Sr0.5Ca0.5ZrO3/PbZr0.75Hf0.25O3 on LaScO3(001) by an ML model of a dielectric-dependent hybrid + SOC (remark: this method failed a lab check) → electron barrier from the first layer into the second -1.49 eV
β-Al₀.₂₅In₀.₂₅Ga₁.₅O₃/β-(AlₓGa₁₋ₓ)₂O₃ (x = 0.625) interface, pseudomorphic on β-In₀.₂₅Ga₁.₇₅O₃(010) by an ML model of a dielectric-dependent hybrid + SOC (remark: this method failed a lab check) → electron barrier from the first layer into the second 1.19 eV
Ba₀.₅Pb₀.₅Ti₀.₅Ge₀.₅O₃/LaAlₓY₁₋ₓO₃ (x = 0.5) interface, pseudomorphic on SrTiO₃(001) by an ML model of a dielectric-dependent hybrid + SOC (remark: this method failed a lab check) → electron barrier from the first layer into the second 2.40 eV
β-Ga2O3/β-AlGaO3 on β-AlIn0.25Ga0.75O3(001) by an ML model of a dielectric-dependent hybrid + SOC (remark: this method failed a lab check) → electron barrier from the first layer into the second 0.93 eV
β-Al₁.₅In₀.₂₅Ga₀.₂₅O₃/β-(AlₓGa₁₋ₓ)₂O₃ (x = 0.375) interface, pseudomorphic on β-Lu₂O₃(010) by an ML model of a dielectric-dependent hybrid + SOC (remark: this method failed a lab check) → electron barrier from the first layer into the second -0.18 eV
AgTaO₃/KNbO₃ interface, pseudomorphic on La₀.₅Bi₀.₅Ga₀.₇₅Sc₀.₂₅O₃(001) by an ML model of a dielectric-dependent hybrid + SOC (remark: this method failed a lab check) → electron barrier from the first layer into the second -0.86 eV
BaZrₓTi₁₋ₓO₃ (x = 0.25)/YScₓLu₁₋ₓO₃ (x = 0.5) interface, pseudomorphic on SrZrO₃(001) by an ML model of a dielectric-dependent hybrid + SOC (remark: this method failed a lab check) → electron barrier from the first layer into the second 3.27 eV
β-Ga₂O₃/β-(AlₓIn₁₋ₓ)₂O₃ (x = 0.75) interface, pseudomorphic on β-In₀.₂₅Ga₁.₇₅O₃(010) by an ML model of a dielectric-dependent hybrid + SOC (remark: this method failed a lab check) → electron barrier from the first layer into the second 0.86 eV
Ba0.5Sr0.5TiO3/LaScO3 on Ba0.5Pb0.5HfO3(001) by an ML model of a dielectric-dependent hybrid + SOC (remark: this method failed a lab check) → electron barrier from the first layer into the second 2.54 eV
LaScO₃/PbZrO₃ interface, pseudomorphic on Ba₀.₅Ca₀.₅Zr₀.₇₅Ti₀.₂₅O₃(001) by an ML model of a dielectric-dependent hybrid + SOC (remark: this method failed a lab check) → electron barrier from the first layer into the second -2.01 eV
SrHfₓTi₁₋ₓO₃ (x = 0.25)/SrGeO₃ interface, pseudomorphic on K₀.₅Ag₀.₅NbO₃(001) by an ML model of a dielectric-dependent hybrid + SOC (remark: this method failed a lab check) → electron barrier from the first layer into the second -1.47 eV
YScO₃/LaAlₓSc₁₋ₓO₃ (x = 0.5) interface, pseudomorphic on SrHf₀.₅Ge₀.₅O₃(001) by an ML model of a dielectric-dependent hybrid + SOC (remark: this method failed a lab check) → electron barrier from the first layer into the second -0.41 eV
AgNbO₃/K₀.₅Ag₀.₅Nb₀.₇₅Sb₀.₂₅O₃ interface, pseudomorphic on K₀.₅Ag₀.₅TaO₃(001) by an ML model of a dielectric-dependent hybrid + SOC (remark: this method failed a lab check) → electron barrier from the first layer into the second 0.09 eV
SrTiO3/Sr0.5Ca0.5SnO3 on NdGaO3(001) by an ML model of a dielectric-dependent hybrid + SOC (remark: this method failed a lab check) → electron barrier from the first layer into the second 0.58 eV
KTaO₃/NaTaO₃ interface, pseudomorphic on PbZrO₃(001) by an ML model of a dielectric-dependent hybrid + SOC (remark: this method failed a lab check) → electron barrier from the first layer into the second 0.18 eV
SrSnO₃/BiScₓIn₁₋ₓO₃ (x = 0.25) interface, pseudomorphic on LaScO₃(001) by an ML model of a dielectric-dependent hybrid + SOC (remark: this method failed a lab check) → electron barrier from the first layer into the second 0.78 eV